Within ML-r2SCAN+rVV10, Fe2SiGe2Pd4W3 [C2/m, monoclinic] is found to have a formation energy of -0.1 eV/atom. amorphous Si68La32 oxide was studied in ML-DFT (r2SCAN) (remark: a learned potential made the glass), where its predicted gap with tail states equals 4.5 eV. The (110) surface of Hf3Mo3As2O12 [Cmcm] was studied in ML-DFT (r2SCAN), where its ionization energy equals 5.3 eV. a VB(111) [Cmcm] contact to SrS(100) [Fm-3m] was studied in ML-r2SCAN+rVV10 with HSE06 band edges (remark: this method failed a lab check), where its electron barrier equals 0.8 eV. C in dilute solid solution in manganese metal [P4_132, cubic] was studied in ML-DFT (r2SCAN), where its heat of solution from its element equals 0.8 eV. Within ML-DFT (r2SCAN), TaAlCaSrO6 [F-43m, cubic] is found to have a formation energy of -3.4 eV/atom. TmRbGeS4 [P6_3mc, hexagonal] was studied in ML-hybrid DFT (HSE06), where its electronic permittivity equals 4.3. ZnO(10-10) contacted by Nb3Pt was studied in ML-r2SCAN with HSE06 band edges (remark: this method failed a lab check), where its electron barrier equals -0.1 eV. crystalline Ni3W on amorphous Al2O3 with 2 O/nm² between them was studied in ML-DFT (r2SCAN) (remark: a learned potential made the glass), where its unrelaxed work of separation equals 2.2 J/m². Within ML-DFT (r2SCAN), a-Al2O3 with a Be3Sb overlayer (remark: a learned potential made the glass) is found to have a unrelaxed work of separation of 1.8 J/m². Within ML-DFT (r2SCAN), Pd4SbAs3 [P31m, trigonal] is found to have a phonon-limited resistivity at 300 K of 38 μΩ cm. glassy Hf0.91Si0.09O2 was studied in ML-r2SCAN+rVV10 (remark: a learned potential made the glass), where its formation energy equals -3.7 eV/atom. Within ML-r2SCAN+rVV10, double-layer Ca(SH)2 (remark: this method failed a lab check) is found to have a work of separation of 0.29 J/m². A Se-for-S substitution in In2TeS4 [I4/m, tetragonal] was studied in an ML model of the study of a defect (r2SCAN+rVV10, against HSE06's band edges, with one trapped carrier's self-interaction removed) (remark: further charges may be stable), where its defect's formation energy in mid-gap, under the growth that favours it equals 0.2 eV. an Al0.1875Ga0.8125As0.8125P0.1875/ZnS1−xSex (x = 0.875) heterostructure (substrate: GaAs(001)) was studied in ML-HSE06+SOC (remark: this method failed a lab check), where its hole barrier from the first layer into the second equals 0.8 eV. GdAlO3 [Pcca] was studied in ML-DFT (r2SCAN), where its electronic permittivity by r2SCAN equals 3.6.